YPt<sub>5</sub>Si<sub>2</sub> (yttrium platinum silicide) in Immm
functional: ML-DFT (r2SCAN)
reflectivity at 450 nm: 49.4 %

LaSb<sub>3</sub>Al<sub>9</sub> in R32
functional: ML-DFT (r2SCAN)
reflectivity at 450 nm: 69.5 %

Ti-V-Ni compound Ti<sub>5</sub>VNi<sub>4</sub> in P4/mmm
functional: ML-DFT (r2SCAN)
reflectivity at 450 nm: 47.9 %

Sr2Pt3CuSb4 in P-4m2
functional: ML-DFT (r2SCAN)
reflectivity at 450 nm: 37.2 %

Ca-Hg-In compound Ca<sub>3</sub>Hg<sub>10</sub>In in Immm
functional: ML-DFT (r2SCAN)
reflectivity at 450 nm: 68.8 %

Mg<sub>4</sub>Zn<sub>3</sub>Si<sub>4</sub> (magnesium zinc silicide) in P2/m
functional: ML-DFT (r2SCAN)
reflectivity at 450 nm: 62.5 %

Ni-Pt-Al compound Ni<sub>2</sub>Pt<sub>9</sub>Al in C2
functional: ML-DFT (r2SCAN)
reflectivity at 450 nm: 64.3 %

Zn-Ga-Ag-Au compound Zn<sub>4</sub>GaAg<sub>11</sub>Au in I4/mmm
functional: ML-DFT (r2SCAN)
reflectivity at 450 nm: 69.5 %

Sc-Cu-Al compound Sc<sub>2</sub>CuAl in Amm2
functional: ML-DFT (r2SCAN)
reflectivity at 450 nm: 44.3 %

Ge2ScO6 in P-31m
functional: ML-DFT (r2SCAN)
reflectivity at 450 nm: 8.4 %

Zr<sub>3</sub>N<sub>8</sub>Ga<sub>3</sub> in C2/m
functional: ML-DFT (r2SCAN)
reflectivity at 450 nm: 25.7 %

YNb8Ga2SnPd5 in Immm
functional: ML-DFT (r2SCAN)
reflectivity at 450 nm: 52.9 %

Ca<sub>6</sub>Mn<sub>2</sub>N (calcium manganese nitride) in Fm-3m
functional: ML-DFT (r2SCAN)
reflectivity at 450 nm: 42.9 %

Y-Ca-Ag compound Y<sub>4</sub>CaAg in P4/mmm
functional: ML-DFT (r2SCAN)
reflectivity at 450 nm: 50.6 %

NdNiGe (neodymium nickel germanide) in P-62m
functional: ML-DFT (r2SCAN)
reflectivity at 450 nm: 47.9 %

In-Pt-Au-Zn compound In<sub>2</sub>Pt<sub>3</sub>AuZn<sub>4</sub> in P-4m2
functional: ML-DFT (r2SCAN)
reflectivity at 450 nm: 55.2 %

Sr-Mn-Zn compound SrMnZn in Pnma
functional: ML-DFT (r2SCAN)
reflectivity at 450 nm: 51.6 %

VW2Mo2 in R-3m
functional: ML-DFT (r2SCAN)
reflectivity at 450 nm: 56.1 %

Al6Zn in R-3m
functional: ML-DFT (r2SCAN)
reflectivity at 450 nm: 90.4 %

Zr2NbFe in P4mm
functional: ML-DFT (r2SCAN)
reflectivity at 450 nm: 56.0 %

W-Mo-Pt-Ag compound WMoPtAg<sub>3</sub> in C2/m
functional: ML-DFT (r2SCAN)
reflectivity at 450 nm: 57.4 %

Sr-Zn compound Sr<sub>8</sub>Zn in I4/mmm
functional: ML-DFT (r2SCAN)
reflectivity at 450 nm: 56.0 %

Sc4PtMn2Ag in R-3m
functional: ML-DFT (r2SCAN)
reflectivity at 450 nm: 35.9 %

Ca-Pt-Cu compound Ca<sub>2</sub>Pt<sub>2</sub>Cu in C2/c
functional: ML-DFT (r2SCAN)
reflectivity at 450 nm: 44.1 %